However they are worded, all statements below give machine-learned estimates of the named method's results, not calculations or measurements. Some random noise has been added.

If ML-estimated HSE06 is used for one H atom in an interstitial position and substitutional Li on the Si site on neighbouring sites in SiGe, the resulting pair stabilization energy (energy saved by combining two neutral defects into a neutral complex) is 2.05 eV.
Using ML-estimated HSE06, we find that the pair binding strength (energy by which the neutral pair lies below its separate neutral constituents) for the 1NN complex of Cr at a site normally held by Si with an interstitial Fe atom in SiGe (F-43m) is 1.94 eV.
Our ML-estimated HSE06 estimate of the total binding energy for the S2Se2V complex in silicon (remark: all defects neutral) is 11.0 eV.
The cumulative binding energy for a vacancy decorated with one C and one B on adjacent substitutional sites in silicon (remark: all defects neutral), according to ML-estimated HSE06, is 1.01 eV.
Note on Ta on the Ge sublattice and Ta at an interstitial site on neighbouring sites in Ge (Fd-3m) (remark: all defects neutral): binding energy with ML-estimated HSE06 is about 2.0 eV.
For a system consisting of Co occupying one Ge site as a nearest neighbour of an interstitial vanadium atom in SiGe, ordered as zinc blende (the real alloy is random), the ML-estimated HSE06 defect binding energy (pair and separate parts all uncharged, positive means bound) is 2.09 eV.
Next is a vacancy with two Te and two Zn on neighbouring lattice sites in Si (Fd-3m), where ML-estimated HSE06 puts the total binding energy (neutral cluster relative to all its separate neutral parts, positive if bound) at 9.4 eV.
Within ML-estimated HSE06, the cumulative binding energy for a vacant site bordered by two N and one Ga in substitutional positions in Ge (remark: all defects neutral) comes to 3.9 eV.
Modelling Si (Fd-3m) with one Cr atom in place of a host Si atom sitting right next to the As_Si substitutional defect (remark: all defects neutral) with ML-estimated HSE06, one finds that the binding energy is 2.1 eV.
Note that the ML-estimated HSE06 neutral-state binding energy for a defect pair in silicon with interstitial Mn next to the O-on-Si substitution is about 2.64 eV.
The ML-estimated HSE06 result for the pairwise binding energy of SiGe containing interstitial W and Pd at a site normally held by Si as nearest neighbours (remark: all defects neutral) is 1.85 eV.
In the ML-estimated HSE06 description of Sr on the Ge sublattice adjacent to a single Nb interstitial in SiGe (F-43m), the pair binding energy (energy of the isolated neutral defects minus that of the neutral pair) is 2.36 eV.
For the pair stabilization energy (energy saved by combining two neutral defects into a neutral complex) for a single F atom replacing Ge in the first coordination shell of one Sc atom in place of a host Si atom in SiGe, ordered as zinc blende (the real alloy is random), the ML-estimated HSE06 value is 3.5 eV.
The ML-estimated HSE06 number for the complex binding energy (sum of the two neutral formation energies minus that of the neutral pair) of the first-neighbour pair formed by a single Br atom replacing Si and C at an interstitial site in SiGe, ordered as zinc blende (the real alloy is random) is 1.1 eV.
